Crystal, Symmetry, System, Method, Remark, Result
Tb10Cu2Ni2Bi9, "I-42m, tetragonal", (102) surface, ML-RPBE, -, adsorption energy of H by RPBE -0.7 eV
LaGaRh2, "P63/mmc, hexagonal", "Rh/Ga site exchange, charge: 0", ML-r²SCAN, -, energy to exchange two nearby atoms 1.4 eV
InGaP (50% In)/In0.6875Al0.3125As0.1875P0.8125 heterojunction grown on InP(001), -, -, ML-HSE06 with spin–orbit coupling, this method failed a lab check, electron barrier from the first layer into the second 0.1 eV
C10H14, "P21/c, monoclinic", (101) surface, ML-r2SCAN+rVV10, -, surface energy 0.1 J/m2
Ca2CuPt3O8, "Cm, monoclinic", at 300 K, ML-r²SCAN, -, isotopically pure lattice thermal conductivity 8 W/(m K)
Ca3LiO, "Pm-3m, cubic", -, ML-r²SCAN, -, estimated band gap 0.0 eV
BVO4, P2/c, -, ML-r²SCAN, without LO-TO splitting, top optical phonon 1254 cm-1
La4Si2O8PF, "P21, monoclinic", -, ML-r²SCAN, -, bulk modulus 102 GPa
ReAl2, "P63/mmc, hexagonal", -, ML-r²SCAN, -, bulk modulus 188 GPa
YGa3S6, R-3, interstitial Ga, "an ML model of the study of a defect (r2SCAN+rVV10, against HSE06's band edges)", further charges may be stable, "defect's formation energy in mid-gap, under the growth that favours it -0.1 eV"
Pb3TiO5, "Pmmn, orthorhombic", -, ML-r²SCAN, -, shear modulus 20 GPa
RbMnSi5, "P21/c, monoclinic", -, ML-r²SCAN, -, energy of formation 0.0 eV/atom
C8H6O2N2S4, "P-1, triclinic", -, ML-HSE06, -, estimated band gap 2.2 eV
RbKAs3, Fmmm, "(111) surface, from the bulk band edges", ML-r2SCAN+rVV10, -, ionization energy 2.9 eV
SrCuMg14O16, "R3m, rhombohedral", -, ML-r2SCAN+U, -, energy of formation -2.8 eV/atom
ScPO4(110) on SrTiO3(100), -, -, ML-r2SCAN+rVV10, this method failed a lab check, work of separation 0.9 J/m²